Surrogate-model predictions

crystal & functional & remark & work of separation [J m-2] \\
\hline
TiSi$_{2}$ (001) [Fddd]/CsF (110) interface & estimated r2SCAN+rVV10 & this method failed a lab check: work of separation & 0.9 \\
Im-3m Na(100) on Pm-3m YbPd(111) & estimated r2SCAN+rVV10 & - & 1.2 \\
TiSe$_{2}$ (0001)/Dy (10$\bar{1}$1) interface & estimated r2SCAN+rVV10 & - & 2.5 \\
In (001)/Hf (10$\bar{1}$0) interface & estimated r2SCAN+rVV10 & - & 2.5 \\
Pnma Nb2C(201) on Pmc21 ScAlN2(100) [wurtzite (11-20)] & estimated r2SCAN+rVV10 & this method failed a lab check: work of separation & 2.3 \\
P63/mmc Zr(10-11) on Pm-3m ScF3(110) & estimated r2SCAN+rVV10 & this method failed a lab check: work of separation & 1.4 \\
YFeO$_{3}$ (100)/CaTiO$_{3}$ (100) interface & estimated r2SCAN+rVV10 & - & 3.2 \\
Ti$_{3}$O (10$\bar{1}$0)/HoTl (111) interface & estimated r2SCAN+rVV10 & - & 2.8 \\
Ir (110)/KPrO$_{2}$ (10$\bar{1}$4) interface & estimated r2SCAN+rVV10 & this method failed a lab check: work of separation & 1.5 \\
Cd (10$\bar{1}$1)/LiI (100) interface & estimated r2SCAN+rVV10 & this method failed a lab check: work of separation & 0.3 \\
P63/mmc Re(0001) on P63/mcm Ti5Si3(10-10) & estimated r2SCAN+rVV10 & - & 5.2 \\
Fe (100)/Ba$_{2}$PbO$_{4}$ (110) interface & estimated r2SCAN+rVV10 & this method failed a lab check: work of separation & 2.3 \\
AlB2-type YSi$_{2}$ (10$\bar{1}$1)/tetragonal PbTiO$_{3}$ (100) interface & estimated r2SCAN+rVV10 & this method failed a lab check: work of separation & 1.4 \\
fcc Co (111)/PbO (100) interface & estimated r2SCAN+rVV10 & this method failed a lab check: work of separation & 0.9 \\
Pm-3m Pd3Sn(100) on Pm-3m Sc3InN(100) & estimated r2SCAN+rVV10 & - & 3.7 \\
In (110)/SrBi$_{2}$O$_{4}$ (100) interface & estimated r2SCAN+rVV10 & this method failed a lab check: work of separation & 0.3 \\
Ru (0001)/RbTmO$_{2}$ (0001) interface & estimated r2SCAN+rVV10 & this method failed a lab check: work of separation & 0.5 \\
KMgF$_{3}$ (110)/Mg$_{3}$Sb$_{2}$ (0001) interface & estimated r2SCAN+rVV10 & - & 0.8 \\
Cu$_{2}$GeS$_{3}$ (010)/GdAlO$_{3}$ (100) interface & estimated r2SCAN+rVV10 & - & 1.3 \\
Cu$_{3}$Ge (001)/cubic SrZrO$_{3}$ (100) interface & estimated r2SCAN+rVV10 & this method failed a lab check: work of separation & 1.3 \\
V$_{3}$Sb (110)/RuSi (110) interface & estimated r2SCAN+rVV10 & this method failed a lab check: work of separation & 5.7 \\
ScPt$_{3}$ (111)/NaCl (100) interface & estimated r2SCAN+rVV10 & this method failed a lab check: work of separation & 0.6 \\
rhombohedral Mo3Te4(10-11) on cubic Cs2PtCl6(100) & estimated r2SCAN+rVV10 & this method failed a lab check: work of separation & 0.3 \\
Nb$_{2}$GaC (0001)/monoclinic MoO$_{2}$ (010) interface & estimated r2SCAN+rVV10 & - & 3.7 \\
LaPb$_{3}$ (110)/FeCo (110) interface & estimated r2SCAN+rVV10 & - & 2.2 \\
AgMg (110)/Pd$_{2}$Si (10$\bar{1}$1) interface & estimated r2SCAN+rVV10 & this method has passed no lab check, and failed one on pairs that react & 2.3 \\
ThN (111)/GeS (100) interface & estimated r2SCAN+rVV10 & this method failed a lab check: work of separation & 2.3 \\
ZrB$_{2}$ (10$\bar{1}$1)/FeNi$_{3}$ (100) interface & estimated r2SCAN+rVV10 & - & 4.2 \\
Sr (111)/VN (110) interface & estimated r2SCAN+rVV10 & this method has passed no lab check, and failed one on pairs that react & 2.3 \\
ThNi$_{2}$ (0001)/cubic ZrO$_{2}$ (111) interface & estimated r2SCAN+rVV10 & this method failed a lab check: work of separation & 1.6 \\
MnSb (10$\bar{1}$1)/Al (100) interface & estimated r2SCAN+rVV10 & - & 1.9 \\
I-42m V3S(101) on P63/mmc Na3Sb(10-10) & estimated r2SCAN+rVV10 & this method failed a lab check: work of separation & 1.1 \\